Rough figures, taken from calculations and perturbed at random.

For Pt-vacancy-assisted migration of Pt-site Pd in Pt, the solute-vacancy binding energy (positive = attractive) at the approximate r2SCAN level of theory is about -0.01 eV.
Q: What is the approximate HSE06 trap level Et − Ev (0/−) for Si on Al's site next to Zr on Al's site in wurtzite AlN (P63mc) (remark: the host may rearrange around Si_Al–Zr_Al(-1))? A: 4.9 eV.
According to approximate r2SCAN, the segregation energy at the most favorable site for the Au(K) alloy at 650 K equals -1.4 eV.
The pair binding energy (positive means attraction) for EF = Ev + Eg/2 for an oxygen divacancy (v_O–v_O) in tetragonal SrTiO3 (remark: sensitive to the host's soft mode; the perfect host can distort, which the reference lacks; v_O–v_O(+4) may not be converged), according to approximate HSE06, is about -0.22 eV.
Approximate r2SCAN | Cu-vacancy-assisted migration of Cu-site Cr in Cu | vacancy formation energy | 1.05 eV
In the approximate HSE06+SOC description of the junction between indium arsenide and InAs0.3125P0.4375Sb0.25 on a (001) InAs substrate, the conduction band offset ΔEc (positive if lower in InAs) is 0.25 eV.
The approximate PBE0 trap level Et − Ev (0/−) for a missing Si atom in β-Si3N4 (remark: v_Si can rearrange into a lower defect) is about 1.4 eV.
In the case of S-vacancy-assisted migration of S-site Se in bulk 2H-MoS2 (net charge 0) (remark: At the highest saddle the closed shell isn't the lowest electronic state; If the spin changes on the way, to 2 unpaired electrons, the barrier in r2SCAN could be as low as 2.49 eV; If the spin changes on the way, to 2 unpaired electrons, the barrier in HSE06 could be as low as 2.41 eV), the highest saddle-point energy for solute jumps from approximate r2SCAN is 2.5 eV.
Approximate HSE06 puts the pair binding energy (positive means attraction) for neutral defects for the Sr-Al pair (Sr_Hf–Al_Zr) in ordered Hf0.5Zr0.5O2 (Pc, an ordered alloy) (remark: the host may rearrange around Al_Zr–Sr_Hf(0)) at 1.5 eV.
In approximate r2SCAN with HSE06 band edges, the hole Schottky barrier associated with Pt7Cu on top of Ga2AsP (110) (remark: this method failed its lab check) is about 1.2 eV.
This section concerns the Li-C pair (Li_Al–C_N) in Al1 N1 (remark: C_N–Li_Al can rearrange into a lower defect), whose metastable trap depth Ec − Et (+/0) in approximate HSE06 is 3.5 eV.
